# Output of a DFT surrogate (not calculations)

Q: What does ML-r²SCAN+rVV10 give for YCuAl2Te4 (I-4)?
A: The elastic constant C44 is 12.8 GPa.

Task: estimate the ML-r2SCAN result for Ni21Ga2B6 (Fm-3m).
Answer: elastic constant C44 95.2 GPa

Task: estimate the ML-r²SCAN+U+rVV10 result for Cd2BCl8 (P-1).
Answer: elastic constant C44 3.9 GPa

Task: estimate the ML-r²SCAN+rVV10 result for DyCuAs4S8 (R-3m).
Answer: elastic constant C44 13.6 GPa

Q: What does ML-r2SCAN give for Ca4La2Sm3LuMg18 (P4/nmm)?
A: The elastic constant C44 is 27.8 GPa.

Task: estimate the ML-r2SCAN result for SrRhGa6 (P4/mmm).
Answer: elastic constant C44 34.1 GPa

Task: estimate the ML-r2SCAN result for NbNi2Pt2 (C2/c).
Answer: elastic constant C44 102.6 GPa

Q: What does ML-r2SCAN give for Ti2(PO4)2(SO4) (Cc)?
A: The elastic constant C44 is 50.0 GPa.

Q: What does ML-r2SCAN give for SrPPb (P-62m)?
A: The elastic constant C44 is 25.5 GPa.

Q: What does ML-r²SCAN+rVV10 give for Cs2CuCl4 (Pnma)?
A: The elastic constant C44 is 6.2 GPa.

Q: What does ML-r²SCAN+U and HSE06 give for Sr(VO)2(PO4)2 (Fdd2)?
A: The elastic constant C44 is 70.9 GPa.

Q: What does ML-r2SCAN give for CaYIrZn (Amm2)?
A: The elastic constant C44 is 29.0 GPa.

Task: estimate the ML-r2SCAN result for Na4Er2UGe4O16 (P-1).
Answer: elastic constant C44 37.4 GPa

Task: estimate the ML-r2SCAN result for VZr2B4 (Immm).
Answer: elastic constant C44 203.5 GPa

Task: estimate the ML-r2SCAN result for CsC4O3N2Li4I (P-1).
Answer: elastic constant C44 8.2 GPa

Q: What does ML-r²SCAN+U give for PbFeF6 (P-1)?
A: The elastic constant C44 is 32.0 GPa.

Task: estimate the ML-r2SCAN result for NiAsSe (P2_1/c).
Answer: elastic constant C44 55.0 GPa

Q: What does ML-r²SCAN+rVV10 give for SnTe2MoAu2S7 (P-1)?
A: The elastic constant C44 is 15.2 GPa.

Task: estimate the ML-r²SCAN+rVV10 result for La5CaBi4 (C2/m).
Answer: elastic constant C44 23.4 GPa

Task: estimate the ML-r²SCAN+rVV10 result for K2SnAs2 (Ibam).
Answer: elastic constant C44 7.0 GPa

Task: estimate the ML-r2SCAN result for V2Mn3Ru3 (R3m).
Answer: elastic constant C44 97.7 GPa

Task: estimate the ML-r²SCAN+U result for CaScF6 (P-1).
Answer: elastic constant C44 18.5 GPa

Task: estimate the ML-r2SCAN result for AlPd6Sn2 (P4/mmm).
Answer: elastic constant C44 60.4 GPa

Task: estimate the ML-r²SCAN+rVV10 result for PtFe5Sb4 (Pmn2_1).
Answer: elastic constant C44 33.0 GPa